Estimates for ideal, clean interfaces

cubic SrMg(110)/rhombohedral NdAlO3(10-14) interface by ML-estimated r²SCAN+rVV10 (remark: this method failed a lab check: work of separation) -> separation work 1.29 J/m²